These calculated values have been blurred a little, so none is exact.

If approximate HSE06 hybrid DFT is used for a H–Al defect pair (Hᵢ–Al_{Si}) in alpha-quartz SiO₂ (P3₂21, no. 154), the resulting binding energy of the complex (neutral defects, > 0 is attractive) is 6.00 eV.
As for a Mg–Mg defect pair (Mg_{Cu}–Mg_{Cu}) in cuprite Cu₂O (remark: the host may rearrange around Mg_Cu–Mg_Cu(0)), the binding energy of the complex (neutral defects, > 0 is attractive) with approximate HSE06 hybrid DFT comes out at about 1.58 eV.
Based on approximate HSE06 hybrid DFT, the binding energy of the complex (neutral defects, > 0 is attractive) for an Y–F defect pair (Y_{Hf}–F_{O}) in ferroelectric orthorhombic HfO₂ is estimated at about 5.4 eV.
Going by approximate HSE06 hybrid DFT, the binding energy of the complex (neutral defects, > 0 is attractive) for In on Zn's site next to interstitial H in zinc-blende ZnSe (F-43m) should be 2.42 eV.
The entry for Y on Zr's site next to Y on Zr's site in monoclinic ZrO2 (P21/c) records the approximate HSE06 hybrid DFT binding energy of the complex (neutral defects, > 0 is attractive) as about 1.13 eV.
This section concerns Si on Al's site next to a vacancy of O in alpha-Al2O3 (R-3c) (remark: Si_Al–v_O can rearrange into a lower defect), whose binding energy of the complex (neutral defects, > 0 is attractive) in approximate HSE06 hybrid DFT is 1.22 eV.
For reference, the approximate HSE06 hybrid DFT binding energy of the complex (neutral defects, > 0 is attractive) for Mg on Sc's site next to interstitial H in cubic Sc2O3 (Ia-3) is 5.0 eV.
For reference, the approximate HSE06 hybrid DFT binding energy of the complex (neutral defects, > 0 is attractive) for Cl on O's site next to Ta on Zr's site in monoclinic ZrO2 (P21/c) is about 0.30 eV.
We consider a P–N defect pair (P_{Se}–N_{Se}) in 2H-WSe₂, for which the approximate HSE06 hybrid DFT binding energy of the complex (neutral defects, > 0 is attractive) is about 0.08 eV.
Going by approximate HSE06 hybrid DFT, the binding energy of the complex (neutral defects, > 0 is attractive) for a vacancy–F defect pair (V_{Sc}–F_{O}) in cubic Sc₂O₃ should be about 3.98 eV.
Estimated binding energy of the complex (neutral defects, > 0 is attractive) for Al on Zn's site next to interstitial H in InGaZnO4 (P2/m, an ordered alloy) (approximate HSE06 hybrid DFT): -0.5 eV.
